- Sr₃Mg₄CdPb₄O₁₆ in P1̄, triclinic, at T = 300 K: ML-r²SCAN κ_lat without phonon-isotope scattering 2.8 W/(m K)
- CeY₂Nb₃O₁₂ in C2/c, monoclinic, Ce–Nb antisite pair, charge: 0: ML-r²SCAN formation energy of a close antisite pair 1.5 eV
- Ti6RhGa in Amm2: ML-r²SCAN elastic shear modulus 49 GPa
- VB2 on SiGe(001): ML-r²SCAN interface energy E_int 1.8 J/m^2
- BaSi₂(331) surface in Fd3̄m, cubic: ML-RPBE E_ads(H) from RPBE -0.3 eV
- glassy AsSe (atomic ratio As:Se = 42:58): ML-HSE06 (remark: a learned potential made the glass) estimated energy gap excluding band tails 2.2 eV
- Pb₀.₅Ba₀.₅HfO₃/Pb₀.₅Sr₀.₅ZrO₃ heterojunction on KTaO₃(001): an ML model of a dielectric-dependent hybrid + spin-orbit coupling (remark: this method failed a lab check) valence band discontinuity ΔE_v (positive if higher in Ba₀.₅Pb₀.₅HfO₃) -0.4 eV
- SrLa₃Y₂ScHfO₁₂ in P1, triclinic: ML-r²SCAN bulk elastic modulus 151 GPa
- NdCoIn₄ in Pmma, orthorhombic: ML-r²SCAN plasma frequency 2.4 eV
- glassy GeAsTeS (atomic ratio Ge:As:Te:S = 21:49:12:18): ML-r²SCAN+rVV10 (remark: a learned potential made the glass) density 4.5 g/cm³
- BeHgSeS(112̄0) surface in R3m, rhombohedral: ML-r²SCAN+rVV10 ionization energy 5.7 eV
- Ba₃Ti₃Ni₂Sb₂As₄ in P1, triclinic: ML-r²SCAN estimated bandgap energy 0.0 eV
- Tl₂Se in P31m, trigonal: ML-HSE06 estimated bandgap energy 0.9 eV
- Ga2O3 in C2/m, Pd on Ga's site: ML-PBE0 (remark: further charges may be stable) (+/0) level relative to the valence band maximum 2.6 eV
- Gd₃Si₅ in contact with ZnSe(110): ML-r²SCAN interface energy E_int -0.6 J/m^2
- ZnTi(BO3)2 in R-3, (0001) surface, from the bulk band edges: ML-HSE06 ionization energy 7.5 eV
- ZnAl6Ni2 in C2/m, (112) surface: ML-r²SCAN+rVV10 surface energy σ 1.3 J/m^2
- Ga12Fe2Mo3Pd in I4/mcm: ML-r²SCAN estimated bandgap energy 0.0 eV
- glassy PN (atomic ratio P:N = 82:18, density 2.463 g/cm³): ML-r²SCAN+rVV10 (remark: a learned potential made the glass) modulus of elasticity in tension 93 GPa
- NaLiCdTe₂ in Cmc2₁, orthorhombic, Li_Te center: ML-DD-RSH-CAM (remark: further charges may be stable) (0/-) level relative to the valence band maximum 2.2 eV
- LaSbO₄ in I4₁/amd, tetragonal: ML-HSE06 static relative permittivity 10
- LaCoSi₃ in Cmmm, orthorhombic: ML-PBEsol ρ(300 K) 54 micro-ohm cm
- ordered Rb₀.₅Na₀.₅Nd₃Si₀.₅Ge₀.₅S₇ in P3̄, trigonal: ML-r²SCAN m_e* 1.2 mₑ
- Al₃AgAs₁₀Pb in P2₁/c, monoclinic: ML-r²SCAN hole eff. mass 0.6 mₑ